{"compound": "(411) filled skutterudite UFe4P12 surface", "system": "from the bulk band edges", "method": "ML-HSE06", "CBM depth below vacuum [eV]": 4.15}
{"compound": "La6Hf17Zn23Te19", "space_group": "Fm-3m", "method": "ML-r2SCAN", "absorption cross section per unit volume of a small sphere in water from 400 to 700 nm [μm²/μm³]": 13.2}